Neural-network predictions for materials that may not exist (not first-principles results).

ML-DFT-r2SCAN gives a neutral palladium vacancy defect (Vac<sub>Pd</sub>) in LaMg<sub>2</sub>Pd (Cmcm) (Pd-rich limit) a formation energy of 2.32 eV.

ML-DFT-r2SCAN gives a neutral O vacancy in CaMg5Ta2O2N6 (Pc) (O-rich) a formation energy of 6.61 eV.

ML-DFT-r2SCAN predicts that a neutral antimony vacancy defect (Vac<sub>Sb</sub>) in ordered SnSb<sub>0.2</sub>As<sub>0.8</sub> (R-3m) (Sb-rich limit) has a formation energy of 0.72 eV.

ML-r²SCAN+rVV10 predicts that a neutral sulfur vacancy defect (Vac<sub>S</sub>) in Y<sub>8</sub>PTe<sub>4</sub>S<sub>3</sub> (R-3m) (S-rich limit) has a formation energy of 5.14 eV.

ML-DFT-r2SCAN predicts that a neutral manganese vacancy defect (Vac<sub>Mn</sub>) in Mn<sub>2</sub>CoGa (F-43m) (Mn-rich limit) has a formation energy of 0.64 eV.

ML-DFT-r2SCAN predicts that a neutral oxygen vacancy defect (Vac<sub>O</sub>) in K<sub>3</sub>ScNb<sub>2</sub>O<sub>8</sub> (P-3m1) (O-rich limit) has a formation energy of 5.95 eV.

ML-DFT-r2SCAN gives a neutral silver vacancy defect (Vac<sub>Ag</sub>) in NdAgPb (P6<sub>3</sub>mc) (Ag-rich limit) a formation energy of 0.60 eV.

ML-DFT-r2SCAN gives a neutral manganese vacancy defect (Vac<sub>Mn</sub>) in Zr<sub>2</sub>MnNi<sub>3</sub> (P6<sub>3</sub>/mmc) (Mn-rich limit) a formation energy of 2.04 eV.

ML-DFT-r2SCAN predicts that a neutral vacancy on the gold sublattice (V_Au) in trigonal Au2KCsTe2 (P-3m1, No. 164) (Au-rich) has a formation energy of 0.32 eV.

ML-r²SCAN+rVV10 gives a neutral mercury vacancy defect (Vac<sub>Hg</sub>) in ordered HgSe<sub>0.75</sub>Te<sub>0.25</sub> (P3<sub>2</sub>21) (Hg-rich limit) a formation energy of 1.63 eV.

ML-DFT-r2SCAN gives a neutral oxygen vacancy defect (Vac<sub>O</sub>) in Na<sub>3</sub>GaO<sub>3</sub> (P2<sub>1</sub>/c) (O-rich limit) a formation energy of 4.46 eV.

ML-r²SCAN+U gives a neutral oxygen vacancy defect (Vac<sub>O</sub>) in Lu<sub>3</sub>Hf<sub>5</sub>Sc<sub>2</sub>O<sub>20</sub> (Cm) (O-rich limit) a formation energy of -0.27 eV.

ML-r²SCAN+rVV10 gives a neutral selenium vacancy defect (Vac<sub>Se</sub>) in RbCdPSe<sub>3</sub> (P2<sub>1</sub>/c) (Se-rich limit) a formation energy of 1.51 eV.

ML-r²SCAN+U predicts that a neutral oxygen vacancy defect (Vac<sub>O</sub>) in YFeSi<sub>2</sub>O<sub>7</sub> (C2/m) (O-rich limit) has a formation energy of 4.65 eV.

ML-DFT-r2SCAN gives a neutral N vacancy in Hf5Mo9N5 (P4/mmm) (N-rich) a formation energy of 2.89 eV.

ML-DFT-r2SCAN gives a neutral Te vacancy in Sb3Te4 (R-3m) (Te-rich) a formation energy of 0.55 eV.

ML-DFT-r2SCAN predicts that a neutral iron vacancy defect (Vac<sub>Fe</sub>) in Sc<sub>12</sub>InFe<sub>6</sub>CoRe<sub>3</sub> (Im-3) (Fe-rich limit) has a formation energy of 0.68 eV.

ML-DFT-r2SCAN predicts that a neutral zinc vacancy defect (Vac<sub>Zn</sub>) in TaPtZn<sub>2</sub> (Cmcm) (Zn-rich limit) has a formation energy of 1.20 eV.

ML-DFT-r2SCAN predicts that a neutral aluminum vacancy defect (Vac<sub>Al</sub>) in Sn<sub>6</sub>Mg<sub>7</sub>Al<sub>16</sub> (Fm-3m) (Al-rich limit) has a formation energy of -0.04 eV.

ML-DFT-r2SCAN gives a neutral scandium vacancy defect (Vac<sub>Sc</sub>) in ScZr<sub>2</sub>Rh (Immm) (Sc-rich limit) a formation energy of 2.43 eV.

ML-DFT (LDA) predicts that a neutral C vacancy in NbZr2C2 (R-3m) (C-rich) has a formation energy of 2.32 eV.

ML-r²SCAN+rVV10 predicts that a neutral Te vacancy in ZnCdTe2 (Pmc21) (Te-rich) has a formation energy of 2.77 eV.

ML-DFT-r2SCAN gives a neutral Ni vacancy in Ti2AlSi6Ni8Pt4 (Pnnm) (Ni-rich) a formation energy of 1.06 eV.

ML-DFT-r2SCAN predicts that a neutral cobalt vacancy defect (Vac<sub>Co</sub>) in CoPt<sub>2</sub>Al (R-3m) (Co-rich limit) has a formation energy of 0.70 eV.